## Ti$_{3}$NbGa$_{6}$Os$_{6}$Rh$_{4}$ (Pm)
ML-r2SCAN results
permittivity at 633 nm (ε1): 19.0

## Nb$_{2}$WSn (Ama2)
ML-r2SCAN results
cohesive energy: 6.17 eV/atom

## Si$_{8}$H$_{8}$O$_{14}$P$_{2}$Sn$_{4}$ (P2$_{1}$/c)
ML-r²SCAN+rVV10 shifted to the HSE06 gap results
efficiency of an ideal solar cell 0.5 μm thick by direct absorption: 0.0 %

## C$_{16}$H$_{14}$CdN$_{2}$O$_{6}$ (C2/c)
ML-r²SCAN+rVV10 results
net moment: 0.001 μB/atom

## K$_{2}$SrLi$_{3}$RhBr$_{10}$ (P$\bar{1}$)
ML-r²SCAN+rVV10 shifted to the HSE06 gap results
onset of direct absorption at 1 per μm: 3.12 eV

## YTaSe4 (P-1, no. 2)
ML-r²SCAN+SOC results
valence spin splitting: 0.00 meV

## NaOH (Cmcm)
ML-r2SCAN results
hole Frohlich coupling: 7.0

## Sc6Ca5Ge (Cmmm)
ML-r2SCAN results
cohesive energy: 3.25 eV/atom